# Properties predicted by machine learning for real and hypothetical materials (not first-principles results)

compound; method; remark; formation energy E_f [eV atom⁻¹]
amorphous Al2O3-ZrO2-La2O3-HfO2 (27.3 mol% Al2O3, 15.4 mol% HfO2 and 12.6 mol% La2O3, balance ZrO2); ML-r²SCAN+rVV10; a learned potential made the glass; -3.55